Properties predicted by machine learning for materials that may not exist (not first-principles results):

We ran ML-r²SCAN+rVV10 with HSE06 band edges on a lanthanum antisite on the strontium site (La_Sr) in SrLaAsTe (I4/mmm) (remark: further charges may be stable) and found that its transition level above valence band (+1/0) is 0.91 eV. We ran ML-r²SCAN+rVV10 with HSE06 band edges on Pnna GeAsSe(001) on I-4 CdAl2S4(100) and found that its valence offset (film less substrate) is 2.02 eV. When a two-layer Pd2TlSe3 slab is calculated with ML-r²SCAN+rVV10 (remark: this method failed a lab check), the work of separation is 0.526 J/m². We ran ML-r²SCAN and r²SCAN+rVV10 on Li3VSe2S2 (P1) and found that its static permittivity is 6.7.